Machine-learned estimates follow: all values approximate what the named method would give, and none is a calculation or measurement. Some random noise has been added.

We consider Ag(001) deposited over an amount of S equivalent to 1/4 ML on W-ended WC(0001) (tungsten carbide structure) (remark: this method has passed no lab check, and failed one on pairs that react), for which the ML-predicted r2SCAN+rVV10 relaxed separation work is 1.4 J/m².
Based on ML-predicted r2SCAN, the work of separation for a film of TiN(001) on MoB(112) (α-MoB structure) with 0.44 ML of F at the interface (remark: not checked against measurements) is estimated at 0.6 J/m2.
At the ML-predicted r2SCAN level, the relaxed work of adhesion for the Cd(0001)/B-ended aluminium diboride-type ScB2(11-21) junction incorporating a sheet density of 3.6e14 Mg atoms per cm² (remark: not checked against measurements) is 1.0 J/m2.
Method: ML-predicted r2SCAN; property: film-substrate work of separation (including relaxation, with the impurity remaining on the surface where it is more stable); structure: a layer of Ca(111) on a substrate of B-ended CuAl2-type W2B(001) with S at an areal density of 5.7 nm^-2 sandwiched between them (remark: not checked against measurements); value: 2.47 J/m².
Note that the ML-predicted r2SCAN+rVV10 work of separation for Ag(001) on rutile-type IrO2(101) with B at a dose of 4.1e14 cm^-2 between them (remark: this method has passed no lab check, and failed one on pairs that react) is 1.02 J/m2.
For the NiAl(110)/B-ended aluminium diboride-type ZrB2(0001) junction incorporating N at an areal density of 9.2 nm^-2 (remark: not checked against measurements), the ML-predicted r2SCAN work of separation after relaxation is about 1.2 J/m².
For a system consisting of the Cd(0001)/B-ended HfB2(0001) (aluminium diboride structure) junction incorporating 1.08 ML of Mn (remark: not checked against measurements), the ML-predicted r2SCAN relaxed interfacial work of separation is 2.4 J/m².
The ML-predicted r2SCAN value of the relaxed separation work for the Cu(111)/LaGaO3(100) (orthorhombic perovskite structure) interface after the addition of N at 1/2 monolayer coverage (remark: not checked against measurements) is 0.2 J/m².
This section concerns an overlayer of Sb(0001) on Sr-ended SrMoO3(001) (cubic perovskite structure) with S at a coverage of 2.00 ML at the buried interface (remark: this method has passed no lab check, and failed one on pairs that react), whose relaxed work of separation (cost per unit area of detaching the film, with the impurity on the more favourable face) in ML-predicted r2SCAN+rVV10 is 0.50 J/m2.
Evaluating the separation energy per unit area (after relaxation, impurity kept on the side that minimizes the energy) for an overlayer of Ni(111) on rutile-type RuO2(110) with 2.6e14 B atoms per square centimetre at the buried interface (remark: not checked against measurements) with ML-predicted r2SCAN gives about 1.8 J/m².
ML-predicted r2SCAN+rVV10 | TaN(110) (rock salt structure) covered first with 10.1 S atoms per square nanometre and then with Pb(001) (remark: this method has passed no lab check, and failed one on pairs that react) | relaxed work of separation (cost per unit area of detaching the film, with the impurity on the more favourable face) | 0.5 J/m²
